compound	symmetry	system	theory	remark	result
amorphous SiO2/HfO2 with a mixed-oxide dipole layer (50% Cs, 50% Na)	-	-	ML-r2SCAN	a learned potential made the glass; this method failed a lab check; the HfO2 is largely crystalline	threshold voltage shift -2.055 V
W2NaLaO8	Pbca	-	ML-HSE06	-	predicted band gap 5.61 eV
Na3PO3Se	R3c	-	ML-HSE06	-	formation enthalpy -1.91 eV atom⁻¹
SnO2 (100) on top of Cu2GeS3 (010)	-	-	ML-r2SCAN+rVV10 with HSE06 band edges	-	E_v(SnO2) - E_v(Cu2GeS3) -2.72 eV
Sr2SnTe4	I4/mmm	interstitial Sr, in the growth that favours it most	ML-r2SCAN with HSE06 band edges	further charges may be stable	formation energy ΔE_f with the Fermi level at the center of the bandgap 1.17 eV
ScAl3 (100) deposited on CuInO2 (01-12)	-	-	ML-r2SCAN+rVV10	this method failed a lab check	interfacial work of separation 2.02 J/m^2
Al3AgP2S2(112) slab	P-4m2	from the bulk band edges	ML-HSE06	-	E_vac − E_VBM 6.12 eV
crystalline Zr3TaC4 on amorphous Al2O3	-	-	ML-r2SCAN	a learned potential made the glass	work per unit area to separate the interface without relaxation 1.37 J/m^2
AlRuTe	P2_1/c	O dopant on a Te site, growth conditions most conducive to defect formation	ML-r2SCAN with HSE06 band edges	further charges may be stable	formation energy ΔE_f with the Fermi level at the center of the bandgap 4.18 eV
AuHfTe(100) slab	Amm2	-	ML-BEEF-vdW, on RPBE's structures	-	adsorption energy ΔE_H calculated with the BEEF-vdW functional -0.02 eV
Mg6ScZn2SeO12	C2/c	-	ML-HSE06	-	predicted band gap 0.66 eV
Al3Mo/a-Al2O3, with 7 interfacial O atoms per nm²	-	-	ML-r2SCAN	a learned potential made the glass	work per unit area to separate the interface without relaxation 2.24 J/m^2
HfRhIrZn	F-43m	-	ML-r2SCAN	-	resistivity ρ at 300 K 8.9 μΩ·cm
Ga3Fe	P4_2/mnm	-	ML-r2SCAN	-	direction-averaged coefficient of linear thermal expansion (CLTE) at 300 K 9.0 ppm/K
amorphous lanthanum aluminum silicon titanium oxide (La0.43Al0.28Si0.17Ti0.12O1.645)	-	-	ML-r2SCAN	a learned potential made the glass	predicted band gap including tail states 3.77 eV
Mo3Cu3Ga9In9O37	Cm	-	ML-r2SCAN+U	-	hole effective mass 9.6 m0